formula	space group	system	method	remark	result
Li16Al7TlCo6O42	P1, no. 1	-	ML-r²SCAN+rVV10	-	shear modulus G 54 GPa
In4SnSb2Se	I-42m	-	ML-r2SCAN meta-GGA	-	high-frequency dielectric constant ε∞ (r2SCAN) 15.7
InSiS3	P-31m	Si vacancy	ML-HSE06 hybrid DFT	further charges may be stable	trap level Et − Ev (0/−) 1.54 eV
Os3Sn/a-ZrO2 interface, with 4.5 interfacial O atoms per nm²	-	-	ML-r2SCAN meta-GGA	a learned potential made the glass	work of separation W_sep without relaxation 2.09 J m⁻²